Q: What does ML-r2SCAN+rVV10 give for AgCdCuSe₄Si [Pc]?
A: The magnetic moment per atom is 0.000 Bohr magnetons per atom.

Q: What does ML-r2SCAN give for AlGd₃La₄Si₈Ti₄ [P3m1]?
A: The product of resistivity and mean free path is 40.0 ×10⁻¹⁶ Ω m².

Task: estimate the ML-r2SCAN result for Ga₂LaO₃ [P6/mmm].
Answer: θD 392 K

Task: estimate the ML-r2SCAN+rVV10 result for Ba3Ca3SnS9 [P-1].
Answer: band-gap shift per unit pressure -16 meV/GPa

Q: What does ML-r2SCAN+SOC give for Cl₂PdS [P1̄]?
A: The valence-band spin splitting is 0.00 meV.

Q: What does ML-r2SCAN+rVV10 give for Cu₅S₂Te₂ [C2/m]?
A: The volume dependence of the magnetic moment, ∂ln m/∂ln V is 2.13.

Q: What does ML-r2SCAN+U give for BiO₃Rh [P1̄]?
A: The volumetric mass density is 9.2 g/cm3.

Q: What does ML-r2SCAN+rVV10 give for Hg2Cd2ZnTe5 [I-4m2]?
A: The band-gap shift per unit pressure is 65 meV/GPa.

Task: estimate the ML-r2SCAN result for Ag₂Ga₁₀Rh₃Sc₉ [R3̄].
Answer: volumetric mass density 6.35 g/cm3

Q: What does ML-r2SCAN give for LaPd₂Sr [P4/mmm]?
A: The energy of the lowest-lying plasmon is 9.8 eV.

Task: estimate the ML-r2SCAN+rVV10 result for SSb₃SeSn₅Te [P1].
Answer: largest principal value of ωp 3.45 eV

Task: estimate the ML-r2SCAN+U result for Cs₁₃Fe₁₇O₃₂ [F4̄3m].
Answer: phonon free energy Fph(298 K) 8 meV per atom